Compound; Functional; Remark; Energy of formation (E_form) [eV atom⁻¹]
amorphous GaGeAsTe (atomic ratio Ga:Ge:As:Te = 8:7:32:53); ML-r²SCAN+D3; a learned potential made the glass; 0.0
amorphous Si–Mg–Ti–O–N (31.5 at.% Si, 3.8 at.% Mg, 2.7 at.% Ti, 41.5 at.% O and 20.5 at.% N); ML-DFT-r2SCAN; a learned potential made the glass; -2.2
amorphous SiAsS (atomic ratio Si:As:S = 19:16:65); ML-r²SCAN+D3; a learned potential made the glass; -0.4
amorphous As43Sb14S43; ML-r²SCAN+D3; a learned potential made the glass; 0.0
amorphous GaSbSe (atomic ratio Ga:Sb:Se = 6:6:88); ML-r²SCAN+D3; a learned potential made the glass; 0.0
amorphous SiSbSeS (atomic ratio Si:Sb:Se:S = 30:20:23:27); ML-r²SCAN+D3; a learned potential made the glass; -0.3
amorphous GeAsTeSe (atomic ratio Ge:As:Te:Se = 6:30:14:50); ML-r²SCAN+D3; a learned potential made the glass; 0.0
amorphous Y58As42 oxynitride with 34% N; ML-DFT-r2SCAN; a learned potential made the glass; -2.4
amorphous Y57Co23Te20 oxide; ML-DFT-r2SCAN; a learned potential made the glass; -2.8
amorphous Ge–Ta–O–N (23.9 at.% Ge, 11.2 at.% Ta, 42.8 at.% O and 22.1 at.% N); ML-DFT-r2SCAN; a learned potential made the glass; -1.8
amorphous Li–Al–Ta–O (22.9 at.% Li, 21 at.% Al, 3.8 at.% Ta and 52.4 at.% O); ML-DFT-r2SCAN; a learned potential made the glass; -2.9
amorphous Mg–Si–Ti–O (30.4 at.% Mg, 10.4 at.% Si, 2.6 at.% Ti and 56.5 at.% O); ML-DFT-r2SCAN; a learned potential made the glass; -2.9
amorphous Ge–Y–O–N (27.2 at.% Ge, 8.6 at.% Y, 58.5 at.% O and 5.8 at.% N); ML-DFT-r2SCAN; a learned potential made the glass; -2.3
amorphous As2Se3; ML-r²SCAN+D3; a learned potential made the glass; 0.0
amorphous Si–Ta–O–N (24.3 at.% Si, 10.9 at.% Ta, 42.1 at.% O and 22.7 at.% N); ML-DFT-r2SCAN; a learned potential made the glass; -2.2
amorphous Sc–Si–Ta–Ti–O (25 at.% Sc, 5.5 at.% Si, 4.8 at.% Ta, 1.5 at.% Ti and 63.3 at.% O); ML-DFT-r2SCAN; a learned potential made the glass; -3.4
amorphous Si79Mg21 oxynitride with 32% N; ML-DFT-r2SCAN; a learned potential made the glass; -2.2
amorphous Re55Si31Sr14 oxynitride with 12% N; ML-DFT-r2SCAN; a learned potential made the glass; -2.4
amorphous Si–Y–O–N (30.2 at.% Si, 7.5 at.% Y, 43.6 at.% O and 18.7 at.% N); ML-DFT-r2SCAN; a learned potential made the glass; -2.4
amorphous Si–Mg–Ti–O–N (19.5 at.% Si, 19.1 at.% Mg, 2 at.% Ti, 54.1 at.% O and 5.3 at.% N); ML-DFT-r2SCAN; a learned potential made the glass; -2.8
amorphous GaGeAsSeS (atomic ratio Ga:Ge:As:Se:S = 17:27:27:17:12); ML-r²SCAN+D3; a learned potential made the glass; -0.2
amorphous Al–Si–O–N (24.3 at.% Al, 14.2 at.% Si, 54.7 at.% O and 6.8 at.% N); ML-DFT-r2SCAN; a learned potential made the glass; -2.8
amorphous Ge20As16S64; ML-r²SCAN+D3; a learned potential made the glass; -0.2
amorphous La–Ta–Si–O (15.6 at.% La, 11.9 at.% Ta, 6.5 at.% Si and 66 at.% O); ML-DFT-r2SCAN; a learned potential made the glass; -3.3